Output of a DFT surrogate for real and hypothetical materials (not first-principles results).

We ran an ML model of a dielectric-dependent hybrid + SOC on β-Al0.75Ga1.25O3/β-Al0.25In0.25Ga1.5O3 on β-Al0.75Ga1.25O3(001) (remark: this method failed a lab check) and found that its E$_{v}$(β-Al$_{0.75}$Ga$_{1.25}$O$_{3}$) - E$_{v}$(β-Al$_{0.25}$In$_{0.25}$Ga$_{1.5}$O$_{3}$) is -0.12 eV.
We ran ML-r2SCAN on the a-HfO$_{2}$–crystalline NbTaN$_{2}$ interface (remark: a learned potential made the glass) and found that its work of separation with slabs frozen at the interface geometry is 1.46 J/m^2.
We ran ML-r2SCAN+rVV10 on a neutral missing Ba atom in BiBa$_{6}$Sb$_{2}$P [P2$_{1}$/c] (Ba-rich limit) and found that its ΔE$_{f}$ is 3.33 eV.
We ran ML-HSE06 + SOC on In0.375Al0.25Ga0.375N/GaN on GaN(0001) (remark: this method failed a lab check) and found that its E$_{v}$(In$_{0.375}$Al$_{0.25}$Ga$_{0.375}$N) - E$_{v}$(GaN) is 0.24 eV.
We ran ML-r2SCAN on TaYO$_{4}$ [C2/c] (at a temperature of 300 K) and found that its phonon thermal conductivity of the isotopically pure crystal is 5.8 W/mK.
We ran ML-r2SCAN+rVV10 with HSE06 band edges on Pm-3m potassium magnesium fluoride (100) contacted by Fm-3m platinum(111) (remark: this method failed a lab check) and found that its electron Schottky barrier is 5.29 eV.
When GaSi$_{3}$As$_{5}$Ir [P-1] is calculated with ML-HSE06, the predicted band gap is 0.61 eV.
When Y4OSe3 [Pmm2] is calculated with ML-r2SCAN, the plasma energy ħω_p is 2.14 eV.
We ran ML-HSE06 on Te on Zn's site in Be4Al4ZnTe11 [I-42m] (remark: further charges may be stable) and found that its trap level E$_{t}$ − E$_{v}$ (0/+) is 0.55 eV.
We ran ML-r2SCAN with HSE06 band edges on Sn on Lu's site in Lu6Sn4O17 [P2/c] (in the growth that favours it most) (remark: further charges may be stable) and found that its defect formation energy at mid-gap is -0.22 eV.
We ran ML-r2SCAN with HSE06 band edges on In on the As site in ZnSiAsP [I2$_{1}$2$_{1}$2$_{1}$] (growth conditions giving the lowest defect formation energy) (remark: further charges may be stable) and found that its defect formation energy at mid-gap is 2.10 eV.
We ran ML-r2SCAN with HSE06's shift on 59Al$_{2}$O$_{3}$–41Ta$_{2}$O$_{5}$ glass (mol%) (remark: a learned potential made the glass; this method failed a lab check) and found that its predicted Tauc gap is 4.93 eV.
We ran ML-r2SCAN on GaMg$_{2}$Li$_{5}$P$_{4}$ [I-42m] and found that its predicted band gap is 1.84 eV.
When Si0.875Ge0.125/Si0.6875Ge0.1875Sn0.125 on Si0.25Ge0.75(110) is calculated with ML-HSE06 + SOC (remark: this method failed a lab check), the E$_{c}$(Si$_{0.6875}$Ge$_{0.1875}$Sn$_{0.125}$) - E$_{c}$(Si$_{0.875}$Ge$_{0.125}$) is 0.12 eV.
When the (103) surface of BaNi2As2 [I4/mmm] is calculated with ML-r2SCAN, the work function is 3.56 eV.
When KHfSe2F [P21/m] is calculated with ML-r2SCAN, the formation energy per atom is -2.25 eV atom⁻¹.
When monolayer phosphorene on Ru(10-11) is calculated with ML-r2SCAN+rVV10, the unrelaxed interfacial cleavage energy is 4.95 J/m^2.
When AlCaGeN$_{3}$ [Cc] is calculated with ML-r2SCAN, the bulk modulus K is 157 GPa.
We ran ML-r2SCAN+rVV10 on ZnSr$_{4}$Ba$_{6}$Si$_{2}$Te$_{4}$S$_{3}$ [P-4] and found that its bulk modulus K is 37.5 GPa.
When a film of a-Zn$_{0.9}$Si$_{0.1}$O$_{1.1}$ on gallium nitride is calculated with ML-r2SCAN with hybrid band edges (remark: a learned potential made the glass; this method failed a lab check), the conduction-band offset ΔE$_{c}$ (Zn$_{0.9}$Si$_{0.1}$O$_{1.1}$ relative to GaN) is -0.13 eV.
When Mg and Rh on each other's sites in YMg3Rh [Cmcm] (charge: 0) is calculated with ML-r2SCAN, the site-exchange energy for two neighboring atoms is 1.28 eV.
We ran ML-r2SCAN+rVV10 on In$_{2}$Nb$_{15}$SiSb$_{6}$ [Fm-3m] and found that its predicted band gap is 0.00 eV.
When HfAgKTe$_{2}$S [C222$_{1}$] is calculated with ML-LDA, the G is 18.2 GPa.
When the a-HfO$_{2}$–Re$_{3}$Ta interface, with 2 interfacial O atoms per nm² is calculated with ML-r2SCAN (remark: a learned potential made the glass), the work of separation with slabs frozen at the interface geometry is 3.19 J/m^2.